# Properties predicted by machine learning for materials that may not exist (not calculations)

ML-r2SCAN meta-GGA gives Ag1 Ca4 Sr1 (space group P2$_1$/m, monoclinic) a spectral reflectance R(λ) at 633 nm of 75.5 %.
ML-r2SCAN meta-GGA predicts that Pd2 Th1 (space group I4/mmm, tetragonal) has an average interband contribution to Im(ε) in the 800–2500 nm range of 15.4.
ML-r²SCANh gives Ni1 Np3 O6 (space group Pc, monoclinic) an estimated direct gap E$_g$^dir of 1.49 eV.
ML-r²SCAN+rVV10 gives Ba2 Fe1 Rh1 Si2 (space group P$\bar{4}$m2, tetragonal) a second-order elastic constant C$_{13}$ of 12 GPa.